ML estimates for possibly hypothetical materials (not simulated directly)

We ran ML-r²SCAN+rVV10 on orthorhombic Te2SnSe4 (Pnma, orthorhombic) (remark: without LO-TO splitting) and found that its maximum zone-center phonon frequency (no LO-TO splitting) is 220 cm⁻¹.